Machine-learning estimates

CaFeRuB2 (101) surface (space group I-4m2) / ML-r2SCAN / E_ads of CH3 (r2SCAN): -0.08 eV
HfFeSi3 (10-11) surface (space group P-6m2) / an ML model of the study of adsorption in HSE06+D4 (starting from r²SCAN's structures) / HSE06+D4 adsorption energy of hydrogen: -0.72 eV